This document contains no calculations or measurements, only machine-learned estimates of what each named method would give. Some random noise has been added.

Within the ML-predicted r2SCAN+rVV10 approximation, the relaxed work of adhesion for Ir(001) on Ni₂Si(210) with 11.3 manganese atoms per square nanometre trapped beneath the film (remark: this method has passed no lab check, and failed one on pairs that react) takes the value 5.06 J m-2.
In the ML-predicted r2SCAN+rVV10 description of a layer of CuZn(110) on a substrate of GaN(101̄0) with carbon at a dose of 6.1e14 cm^-2 sandwiched between them (remark: this method failed its lab check), the film-substrate work of separation (including relaxation, with the impurity remaining on the surface where it is more stable) is 1.4 J m-2.
The value we adopt for the ML-predicted HSE06 E_b (energy released on pairing) for neutral pair from neutral constituents of an As–As defect pair (As_Ga–As_Sb) in gallium antimonide-I is 0.1 eV.
In ML-predicted r²SCAN, the relaxed interfacial work of separation associated with In(101) on Ta-terminated tungsten carbide-type TaN(0001) with 4.5 atoms of boron per square nanometre trapped beneath the film (remark: not checked against measurements) is about 2.9 J m-2.
Result for Cr on Ge(111) with the boron interstitial at the interface (remark: an idealized interface), ML-predicted r²SCAN level, energy of segregation (dopant at the optimal interface site minus dopant in the semiconductor): -3.29 eV.
The ML-predicted r²SCAN functional places the segregation energy (dopant energy at the best interface site minus that inside the semiconductor) for one zirconium atom in an interstitial position placed at the ScAs-on-Si(001) interface (remark: an idealized interface) at -1.3 eV.
If you need the work of separation for the Cu(111)-on-B-terminated ReB₂(0001) interface carrying 3.9 titanium atoms per square nanometre (remark: this method has passed no lab check, and failed one on pairs that react), ML-predicted r2SCAN+rVV10 gives 1.9 J m-2.
Going by ML-predicted HSE06, the pairing energy (isolated defects minus complex) for neutral defects for a C–Ga defect pair (Cᵢ–Ga_Si) in zinc blende SiGe (an ordered alloy) should be 1.0 eV.
The predicted interface segregation energy (referenced to the dopant inside the semiconductor, negative if the best interface site attracts it) for the S_Ge substitutional defect located at the Ge(001)/ScSi (CrB type) boundary (remark: an idealized interface), using ML-predicted r²SCAN, is -3.35 eV.
In the case of the defect in Si made by adding the Sc_i defect to the Mg2V complex, the capture energy (drop in energy on adding one neutral interstitial to the neutral cluster) from ML-predicted HSE06 is 2.8 eV.
With ML-predicted r2SCAN+rVV10, the work of separation (relaxed, with the impurity staying on whichever surface gives the lower energy) for an overlayer of Re(0001) on rutile-type TiO₂(101) with fluorine at 11.0 atoms per nm² at the buried interface (remark: this method failed a lab check: a work of adhesion's change between two substrates) is 0.8 J m-2.
The ML-predicted r²SCAN value of the energy of segregation (dopant at the optimal interface site minus dopant in the semiconductor) for a single manganese interstitial at an interface site in the amorphous Hf₀.₆Mg₀.₄O₁.₆/Si(001) stack (remark: an idealized interface; a learned potential made the glass) is 0.2 eV.
Note that the ML-predicted HSE06 binding energy (isolated defects minus complex) for neutral defects for Pt at an interstitial site adjacent to a substitutional Pt dopant in Si is about 1.6 eV.
